Compound	Space group	Method	ΔH_f [eV per atom]
americium oxide (Am2O3)	#60	ML-r²SCAN	-3.19
NaGaGe7P2	#11	ML-HSE	-0.13